All values below are estimates from a machine-learned model of what the named method would give, not calculations or measurements. Some random noise has been added.

The ML-estimated HSE06 value of the pairing energy (positive means attraction) for neutral pair from neutral constituents for the (S$_\text{F}$ + Cl$_\text{F}$) complex in cubic CaF$_2$ is about 0.5 eV.
Method: ML-estimated HSE06; property: association energy (> 0 is attractive) for neutral defects; structure: an interstitial lithium atom complexed with an interstitial sulfur atom in m-HfO2; value: 3.3 eV.
The ML-estimated HSE06 number for the binding energy for neutral defects (> 0 is attractive) of a N interstitial defect complexed with a vanadium interstitial defect in CuAu-I ordered InGaAs2 (alloy in an ordered configuration) is 3.24 eV.
If ML-estimated HSE06 is used for a Fe interstitial defect adjacent to a C dopant on an O site in cassiterite (SnO2), the resulting Eb (positive means attraction) for neutral defects is 3.75 eV.
Turning to the Te-Hf pair (Te_O–Hf_Si) in zircon-type ZrSiO4, the ML-estimated HSE06 E_b for neutral defects (positive = bound) amounts to about 1.46 eV.
For the (Ni(i)–Ti(i)) defect complex in 2H-MoS2 (P63/mmc), the E_bind (positive = bound) for neutral defects expected from ML-estimated HSE06 is 0.4 eV.
Modelling a pair made of substitutional bismuth on the hafnium site and substitutional sulfur on the oxygen site ($\mathrm{Bi_{Hf}}$–$\mathrm{S_{O}}$) in hafnium(IV) silicate (I4$_1$/amd, tetragonal) with ML-estimated HSE06, one finds that the binding energy (positive if they attract) (between neutral defects) is -0.05 eV.
Estimated binding energy (isolated defects minus complex) for neutral defects for a Se–H defect pair (Se_O–H_O) in cubic yttrium sesquioxide (ML-estimated HSE06): about 0.75 eV.
The ML-estimated HSE06 binding energy Eb (energy released on pairing) for neutral pair from neutral constituents for a vacancy of As next to Cl on As's site in cubic BAs (F-43m) is 1.2 eV.
For the binding energy (positive if they attract) (between neutral defects) of As on Hf's site next to interstitial Co in monoclinic HfO2 (P21/c), ML-estimated HSE06 yields 2.0 eV.
